Approximate values from a learned model for possibly hypothetical materials (not simulated directly):

Pnma Ni2Si(001) on Ia-3 Mg3P2(100) was studied in ML-r²SCAN+rVV10 with HSE06 band edges (remark: this method failed a lab check), where its electron Schottky barrier equals 0.7 eV.
Within ML-r²SCAN+rVV10 with HSE06 band edges, Pm-3m ScAl3(111) on P-3m1 CaCd2As2(0001) (remark: this method failed a lab check) is found to have an electron Schottky barrier of 0.6 eV.
Within ML-r²SCAN+rVV10 with HSE06 band edges, P63/mmc TiSe(10-10) on Pca21 HfO2(100), fit 4 (remark: this method failed a lab check) is found to have an electron Schottky barrier of 1.4 eV.
Within ML-r²SCAN+rVV10 with HSE06 band edges, hexagonal Be(0001)/trigonal MgCl2(0001) (remark: this method failed a lab check) is found to have an electron Schottky barrier of 3.3 eV.
Within ML-r²SCAN+rVV10 with HSE06 band edges, monoclinic Ni3Sn4(001)/cubic SrF2(111) (remark: this method failed a lab check) is found to have an electron Schottky barrier of 3.1 eV.
Within ML-r²SCAN+rVV10 with HSE06 band edges, W(100) (Im-3m)/4H SiC(11-20) (remark: this method failed a lab check) is found to have an electron Schottky barrier of 1.6 eV.
Within ML-r²SCAN+rVV10 with HSE06 band edges, hexagonal VB2(10-12)/cubic ZnTe(110) (remark: this method failed a lab check) is found to have an electron Schottky barrier of 1.0 eV.
Within ML-r²SCAN+rVV10 with HSE06 band edges, monoclinic Pt5Se4(001)/orthorhombic SrH2(100), coincidence cell 2 (remark: this method failed a lab check) is found to have an electron Schottky barrier of 2.3 eV.
Within ML-r²SCAN+rVV10 with HSE06 band edges, Pnma Ni2Si(100) on Ia-3 Y2O3(110) (remark: this method failed a lab check) is found to have an electron Schottky barrier of 2.0 eV.
rhombohedral B13C2(01-12)/hexagonal GaN(10-10) was studied in ML-r²SCAN+rVV10 with HSE06 band edges (remark: this method failed a lab check), where its electron Schottky barrier equals 1.1 eV.
Within ML-r²SCAN+rVV10 with HSE06 band edges, cubic Al(100)/cubic GaP(110) (remark: this method failed a lab check) is found to have an electron Schottky barrier of 1.1 eV.
Within ML-r²SCAN+rVV10 with HSE06 band edges, Fm-3m TiN(100) on P63/mmc Li3P(10-10), fit 2 (remark: this method failed a lab check) is found to have an electron Schottky barrier of -0.1 eV.
tetragonal Ta2Si(112)/orthorhombic BeO2H2(001) was studied in ML-r²SCAN+rVV10 with HSE06 band edges (remark: this method failed a lab check), where its electron Schottky barrier equals 2.0 eV.
Within ML-r²SCAN+rVV10 with HSE06 band edges, cubic Pt(110)/cubic Lu2O3(110) (remark: this method failed a lab check) is found to have an electron Schottky barrier of 2.7 eV.
cubic NdCd(110)/trigonal CaI2(0001) was studied in ML-r²SCAN+rVV10 with HSE06 band edges (remark: this method failed a lab check; 4f levels left out), where its electron Schottky barrier equals 0.5 eV.
Within ML-r²SCAN+rVV10 with HSE06 band edges, P63/mmc Nb2GaC(0001) on Pnma SrY2O4(100) (remark: this method failed a lab check) is found to have an electron Schottky barrier of 1.9 eV.
hexagonal Er(10-11)/trigonal SnSe2(0001) was studied in ML-r²SCAN+rVV10 with HSE06 band edges (remark: this method failed a lab check; 4f levels left out), where its electron Schottky barrier equals 0.2 eV.
Within ML-r²SCAN+rVV10 with HSE06 band edges, P63/mmc Zr(10-10) on P2/c ScTaO4(110), fit 2 (remark: this method failed a lab check) is found to have an electron Schottky barrier of 1.0 eV.
Within ML-r²SCAN+rVV10 with HSE06 band edges, monoclinic TaAs2(20-1)/monoclinic Y2SiO5(10-1) (remark: this method failed a lab check) is found to have an electron Schottky barrier of 2.9 eV.
Within ML-r²SCAN+rVV10 with HSE06 band edges, Pm-3m YbIn(110) on I41/a SrAu2O4(101) (remark: this method failed a lab check) is found to have an electron Schottky barrier of 0.9 eV.
Within ML-r²SCAN+rVV10 with HSE06 band edges, hexagonal Mg(0001)/cubic MgSe2(110) (remark: this method failed a lab check) is found to have an electron Schottky barrier of 1.1 eV.
Within ML-r²SCAN+rVV10 with HSE06 band edges, tetragonal NbPd3(112)/tetragonal HfSiO4(100) (remark: this method failed a lab check) is found to have an electron Schottky barrier of 2.7 eV.
TaN(10-10) (P-6m2)/tetragonal Ba3TiS5(001) was studied in ML-r²SCAN+rVV10 with HSE06 band edges (remark: this method failed a lab check), where its electron Schottky barrier equals 1.1 eV.
Within ML-r²SCAN+rVV10 with HSE06 band edges, tetragonal FePt(001)/cubic GaAs(100) (remark: this method failed a lab check) is found to have an electron Schottky barrier of 1.1 eV.
P6/mmm LaZn5(10-10) on P63/mmc BN(0001) was studied in ML-r²SCAN+rVV10 with HSE06 band edges (remark: this method failed a lab check), where its electron Schottky barrier equals 1.8 eV.
tetragonal Mo5Si3(100)/monoclinic Ta2O5(100) was studied in ML-r²SCAN+rVV10 with HSE06 band edges (remark: this method failed a lab check), where its electron Schottky barrier equals 0.6 eV.
Within ML-r²SCAN+rVV10 with HSE06 band edges, tetragonal TiAl(101)/cubic ZnS(110) (remark: this method failed a lab check) is found to have an electron Schottky barrier of 0.9 eV.
tetragonal Sn(100)/cubic KTaO3(100) was studied in ML-r²SCAN+rVV10 with HSE06 band edges (remark: this method failed a lab check), where its electron Schottky barrier equals 0.0 eV.
P-3m1 SiTe2(0001) on R-3m KNdS2(10-14) was studied in ML-r²SCAN+rVV10 with HSE06 band edges (remark: this method failed a lab check; 4f levels left out), where its electron Schottky barrier equals 2.4 eV.
cubic TiN(100)/rhombohedral SmSI(0001) was studied in ML-r²SCAN+rVV10 with HSE06 band edges (remark: this method failed a lab check; 4f levels left out), where its electron Schottky barrier equals 0.1 eV.
hexagonal TaS2(0001)/tetragonal LaCuOS(102), coincidence cell 3 was studied in ML-r²SCAN+rVV10 with HSE06 band edges (remark: this method failed a lab check), where its electron Schottky barrier equals 2.4 eV.
Within ML-r²SCAN+rVV10 with HSE06 band edges, rhombohedral Ti8C5(0001)/cubic LaAlO3(110) (remark: this method failed a lab check) is found to have an electron Schottky barrier of 0.5 eV.